Calculated results with some random noise added

[approximate DFT-HSE06] monoclinic HfO2, vacancy on the O sublattice: (0/−1) CTL below the CBM = -0.07 eV